* Zn4AgRh3Au6 in R-3, No. 148: ML-DFT (r2SCAN) average speed of sound 1.9 km s⁻¹